# Surrogate-model predictions for materials that may not exist (not simulated directly)

Calculations on the potassium sodium beryllium fluoride K$_3$NaBe$_2$F$_8$ (space group P2$_1$) with ML-DFT-r2SCAN yield a r2SCAN-calculated ε$_{inf}$ of 1.88.

With ML-DFT-HSE06, we obtain for the potassium strontium vanadium oxide K$_2$SrV$_4$O$_{12}$ (space group Cc) a high-frequency relative permittivity of 3.03.